Properties predicted by machine learning

At the ML-r²SCAN level, RuAl₃O₆ (R3) shows a static dielectric constant of 12.1.
At the ML-r²SCAN level, CdMg₃O₄ (Pnnm) shows a static dielectric constant of 12.8.
According to ML-r2SCAN and r2SCAN+rVV10, NaLi3Ag2As2 (P212121) has a static dielectric constant of 18.7.
According to ML-r²SCAN, Bi₃InSc₂Zr₂O₁₃ (P2₁) has a static dielectric constant of 38.5.
According to ML-r2SCANh, Zr₄Li₇N₇ (P3m1) has a static dielectric constant of 27.9.
According to ML-r2SCAN+U and PBEsol+U, U₂SrCs₂Cl₅F₇ (Pbcm) has a static dielectric constant of 9.3.
At the ML-PBEsol+U level, Nb₂Ni₂BaO₈ (R3̄) shows a static dielectric constant of 12.9.
At the ML-r2SCAN+rVV10 level, Ho₂NaCsSe₄ (P1) shows a static dielectric constant of 12.5.
According to ML-r²SCAN, Cd₇MgSrSe₉ (P4̄3m) has a static dielectric constant of 9.4.
At the ML-r2SCAN+U+rVV10 and HSE06 level, indium oxyfluoride (Cmcm) shows a static dielectric constant of 8.5.
According to ML-r2SCAN and r2SCAN+rVV10, SnS₂O₆F₂ (C2/c) has a static dielectric constant of 13.2.
According to ML-r²SCAN, Zn₂Ca₂P₂O (C2/m) has a static dielectric constant of 19.6.
At the ML-r2SCAN and r2SCAN+rVV10 level, ScAgBaSSe₂ (Cmcm) shows a static dielectric constant of 20.4.
According to ML-r2SCAN+U and HSE06, PaCo₂K₃O₆ (C2/m) has a static dielectric constant of 12.8.
According to ML-r2SCAN+rVV10, Rb2Hg2GeBr8 (P21/m) has a static dielectric constant of 13.0.
At the ML-r2SCANh level, Ga₁₈Sc₂Ca₃O₃₃ (C2/c) shows a static dielectric constant of 13.4.
At the ML-r²SCAN level, RbUO2(TaO3)3 (R-3c) shows a static dielectric constant of 28.8.
According to ML-r²SCAN, Hf₂Zn₂BaO₇ (I4/mmm) has a static dielectric constant of 37.4.
According to ML-r2SCAN and r2SCAN+rVV10, SrCu2SiS4 (P3121) has a static dielectric constant of 9.7.
At the ML-r²SCAN level, AlMg₂AgS₄ (I4̄2m) shows a static dielectric constant of 6.9.
According to ML-r²SCAN, HfLi₃NaO₄ (P6₃mc) has a static dielectric constant of 8.3.
According to ML-r2SCAN and HSE06, CaSi₄O₉ (P6̄c2) has a static dielectric constant of 7.2.
According to ML-r2SCAN and r2SCAN+rVV10, Zn₃Cd₂Si₄HgAs₁₀ (P1̄) has a static dielectric constant of 15.8.
According to ML-r2SCAN+U and HSE06, Sr₂NiV₂O₈ (P2₁/c) has a static dielectric constant of 10.6.